Surrogate-model predictions

ML-predicted r2SCAN+rVV10 run on Ir(001) on C-ended Ti3AlC(111) (antiperovskite structure) (remark: this method has passed no lab check, and failed one on pairs that react) finished: interfacial cleavage energy = 5.69 J m-2
ML-predicted r2SCAN+rVV10 run on Ru(10-10) on top of RbYS2(11-20) (remark: this method failed a lab check: work of separation) finished: work of separation (WoS) = 1.72 J m-2